Learned estimates of DFT results for possibly hypothetical materials (not calculations)

Calculations on LiGdPdSn (F-43m, no. 216) with ML-hybrid DFT (HSE06) yield an estimated bandgap energy of 0.4 eV.

Calculations on the (110) facet of Ca<sub>2</sub>FeAlO<sub>5</sub> (Pmc2<sub>1</sub>, no. 26) (from the bulk band edges) with ML-r2SCAN+U yield an E<sub>vac</sub> − E<sub>VBM</sub> of 4.7 eV.

Calculations on the (10-1) facet of Mn<sub>2</sub>NbGa<sub>4</sub>Si<sub>7</sub>B (C2, no. 5) with ML-DFT (r2SCAN) yield a work function φ of 4.6 eV.

With ML-r2SCAN, quasi-harmonic to first order, we obtain for LaY3N4 (P63/mmc) a r²SCAN orientation-averaged coefficient of linear thermal expansion at 300 K of 9 10⁻⁶/K.

With ML-r2SCAN+rVV10, we obtain for the (11-20) facet of Pb<sub>26</sub>NiS<sub>27</sub> (R3m, no. 160) a γ<sub>surf</sub> of 0.5 J/m².

Calculations on CuPd(110) on SiC(110) (zinc blende structure) with ML-r2SCAN+rVV10 with HSE06 band edges yield an n-type Schottky barrier height of 0.8 eV.

Calculations on P63/mmc TaS2(0001) on P21/c Nd2GeO5(010) with ML-r2SCAN+rVV10 (remark: this method failed a lab check) yield an interface separation energy of 0.5 J/m².

Calculations on Ta in dilute solid solution in face-centered cubic Pt with ML-DFT (r2SCAN) yield an impurity solution energy relative to its pure element of -3.8 eV.